Machine-learning estimates, not calculations

compound  symmetry  case  method  remark  result
4H-SiC  -  complex of gallium replacing a carbon atom and magnesium replacing a carbon atom  ML-predicted HSE06  -  neutral binding energy 1.48 eV
HfO2  Pca21  B on Hf moving with a neighbouring V_Hf with charge -5, polar orthorhombic  ML-predicted r2SCAN  -  migration barrier 2.16 eV
BN  F-43m  Ta_B-V_B pair  estimated HSE06  -  binding energy (positive if they attract) (Ta_B(+1) + v_B(-3) → Ta_B–v_B(-2)) 3.67 eV
α-quartz SiO2  -  Ge_Si-Y_Si pair  ML-predicted HSE06  shallow levels aren't counted  0/-1 charge-state transition energy above the VBM 2.09 eV
theta-Al2O3  -  Fe at an interstitial site next to Sc substituting for Al  ML-HSE06  shallow levels aren't counted  thermodynamic charge transition level (+2/+1) from the valence band 2.02 eV
monoclinic ZrO2  -  Cl replacing an O atom paired with In in place of one Zr atom  ML-estimated HSE06  -  binding energy at E_F = the conduction band's bottom 0.9 eV
Ga2O3  C2/m  interstitial Mn atom in the +1 charge state, β-phase  ML-r2SCAN  -  migration enthalpy 0.32 eV
Si  -  vanadium in an interstitial position neighboring a substitutional Pd impurity  ML-predicted hybrid DFT (HSE06)  shallow levels aren't counted  acceptor ionization energy (0/−) 0.93 eV
wurtzite GaN  -  Al on Ga's site next to Zr on Ga's site  ML-predicted HSE06  -  energy gain upon Al_Ga(0) + Zr_Ga(+1) → Al_Ga–Zr_Ga(+1) 0.01 eV
Si2N2O  Cmc21  Ga replacing a Si atom next to a La atom occupying a Si site  estimated HSE06  shallow levels aren't counted  0/-1 level relative to the VBM 1.58 eV
rutile TiO2  P42/mnm  Ba on Ti's site next to Nb on Ti's site  ML-predicted HSE06  -  binding energy (positive if they attract) (between neutral defects) 2.23 eV
alpha-SnO  P4/nmm  missing oxygen atom beside a Si_Sn substitution  surrogate HSE06  -  binding energy (positive if they attract) (Si_Sn(0) + v_O(+2) → Si_Sn–v_O(+2)) 0.28 eV
zircon, ZrSiO4  -  extra, interstitial carbon atom next to interstitial nitrogen  surrogate HSE06  -  neutral complex dissociation energy 2.91 eV
A-La2O3  -  substitutional S on the O sublattice paired with interstitial F  ML-estimated HSE06  shallow levels aren't counted  position of the +1/-1 level above the VBM 2.45 eV